Neural-network predictions for possibly hypothetical materials

## Rh5AuP2 (Immm)
ML-r²SCAN results
daylight through a 10 nm film: 22.9 %

## La₂AuZn₄Sn₃ (#115)
ML-r²SCAN results
daylight through a 10 nm film: 18.0 %

## CrRhIr (#107)
ML-r²SCAN results
daylight through a 10 nm film: 10.9 %

## Y₄CaMn (#123)
ML-r²SCAN results
daylight through a 10 nm film: 36.2 %

## SrAg₂Ga₄Al (#166)
ML-r²SCAN results
daylight through a 10 nm film: 17.6 %

## LiAu₂Ge₂ (#2)
ML-r²SCAN results
daylight through a 10 nm film: 21.9 %

## LaNi9Ru2 (Fd-3m)
ML-r²SCAN results
daylight through a 10 nm film: 16.6 %

## Ti₅Ge₂As₂ (#64)
ML-r²SCAN results
daylight through a 10 nm film: 31.2 %

## Zr₃Au (#63)
ML-r²SCAN results
daylight through a 10 nm film: 19.6 %

## Sr₅Rh₆Ga (#71)
ML-r²SCAN results
daylight through a 10 nm film: 36.8 %

## YPd3TeGe (P6/mmm)
ML-r²SCAN results
daylight through a 10 nm film: 32.6 %

## YCrRh₄Ga₂ (#72)
ML-r²SCAN results
daylight through a 10 nm film: 20.6 %

## ScGe₂Mg₄ (#139)
ML-r²SCAN results
daylight through a 10 nm film: 21.5 %

## ordered Hf₀.₅Ti₀.₅Fe (#123)
ML-r²SCAN results
daylight through a 10 nm film: 13.3 %

## BaSr₇In₇Ga₇Si₇ (#187)
ML-r²SCAN results
daylight through a 10 nm film: 22.7 %

## ZnGaAl2 (P4/mmm)
ML-r²SCAN results
daylight through a 10 nm film: 7.00 %

## DyCr₄NiRh (#216)
ML-r²SCAN results
daylight through a 10 nm film: 17.8 %

## Ca₃Rh₂Ta (#65)
ML-r²SCAN results
daylight through a 10 nm film: 33.7 %

## Se₄ZrRh₅ (#123)
ML-r²SCAN results
daylight through a 10 nm film: 24.5 %

## Zr₂Co₂In (#127)
ML-r²SCAN results
daylight through a 10 nm film: 19.1 %

## La₂Ni₂Cu (#12)
ML-r²SCAN results
daylight through a 10 nm film: 22.5 %

## Cr₂Ti₃ (#139)
ML-r²SCAN results
daylight through a 10 nm film: 22.6 %

## LaRh5Bi2 (Immm)
ML-r²SCAN results
daylight through a 10 nm film: 23.0 %

## La₃Ir₄Al₄ (#71)
ML-r²SCAN results
daylight through a 10 nm film: 20.8 %